Output of a DFT surrogate for known or invented materials (not calculations):

ML-r2SCAN+rVV10 predicts that amorphous Si0.62Ca0.38O0.9N0.48 (remark: a learned potential made the glass) has a Young's modulus of 102 GPa.
ML-r2SCAN+rVV10 gives amorphous Al10Si26C40H24 (at.%, ρ = 2.730 g/cm³) (remark: a learned potential made the glass) a Young's modulus of 265 GPa.
ML-r2SCAN+rVV10 predicts that amorphous B68H16Si16 (ρ = 1.892 g/cm³) (remark: a learned potential made the glass) has a Young's modulus of 132 GPa.
ML-r2SCAN+rVV10 predicts that amorphous Y40Sb19Te38Se3 (at.%) (remark: a learned potential made the glass) has a Young's modulus of 44.2 GPa.
ML-r2SCAN+rVV10 gives amorphous (SiO2)0.687(B2O3)0.205(GeO2)0.108 (remark: a learned potential made the glass) a Young's modulus of 45.8 GPa.
ML-DFT (r2SCAN) gives amorphous B3P6C3O88 (at.%) (remark: a learned potential made the glass; the modulus is about 15% above a fully relaxed glass's) a Young's modulus of 46.7 GPa.
ML-r2SCAN+rVV10 predicts that amorphous Si0.66Al0.34O0.47N0.91 (remark: a learned potential made the glass) has a Young's modulus of 202 GPa.
ML-r2SCAN+rVV10 predicts that amorphous Ge32As37Se31 (at.%) (remark: a learned potential made the glass) has a Young's modulus of 31.1 GPa.
ML-r2SCAN+rVV10 gives amorphous Hf31Se43Te26 (remark: a learned potential made the glass) a Young's modulus of 38.0 GPa.
ML-r2SCAN+rVV10 gives amorphous Si52Y25B23 oxide (remark: a learned potential made the glass) a Young's modulus of 69 GPa.
ML-r2SCAN+rVV10 gives amorphous Ge16Te25Se24S35 (at.%) (remark: a learned potential made the glass) a Young's modulus of 15.1 GPa.
ML-DFT (r2SCAN) predicts that amorphous Si72Ta28 (remark: a learned potential made the glass; the modulus is about 15% above a fully relaxed glass's) has a Young's modulus of 146 GPa.
ML-r2SCAN+rVV10 gives amorphous (Ta2O5)0.29(ZrO2)0.426(HfO2)0.284 (remark: a learned potential made the glass) a Young's modulus of 117 GPa.
ML-r2SCAN+rVV10 predicts that amorphous (SiO2)0.696(Bi2O3)0.105(TiO2)0.199 (remark: a learned potential made the glass) has a Young's modulus of 60 GPa.
ML-r2SCAN+rVV10 gives amorphous (HfO2)0.8(Nb2O5)0.091(Al2O3)0.051(SiO2)0.057 (remark: a learned potential made the glass) a Young's modulus of 134 GPa.
ML-r2SCAN+rVV10 gives amorphous C72Si28 (ρ = 2.567 g/cm³) (remark: a learned potential made the glass) a Young's modulus of 237 GPa.
ML-r2SCAN+rVV10 gives amorphous MgO–PbO (65 mol% MgO, 35 mol% PbO) (remark: a learned potential made the glass) a Young's modulus of 65 GPa.
ML-r2SCAN+rVV10 predicts that amorphous Si66Sr34 oxynitride with 20% N (remark: a learned potential made the glass) has a Young's modulus of 79 GPa.
ML-r2SCAN+rVV10 predicts that amorphous SiO2–TeO2–TiO2 (42 mol% SiO2, 36 mol% TeO2, 22 mol% TiO2) (remark: a learned potential made the glass) has a Young's modulus of 58 GPa.
ML-DFT (r2SCAN) predicts that amorphous Nb64Ti22B14 (at.%) (remark: a learned potential made the glass; the modulus is about 15% above a fully relaxed glass's) has a Young's modulus of 119 GPa.
ML-r2SCAN+rVV10 gives amorphous In45Ag32Ga23 oxide (remark: a learned potential made the glass) a Young's modulus of 89 GPa.
ML-DFT (r2SCAN) gives amorphous Ni65Ti6N29 (at.%) (remark: a learned potential made the glass; the modulus is about 15% above a fully relaxed glass's) a Young's modulus of 124 GPa.
ML-r2SCAN+rVV10 predicts that amorphous Ge18Sb30Te43S9 (at.%) (remark: a learned potential made the glass) has a Young's modulus of 23.3 GPa.
ML-r2SCAN+rVV10 gives amorphous As3Sb38Se59 (at.%) (remark: a learned potential made the glass) a Young's modulus of 19.1 GPa.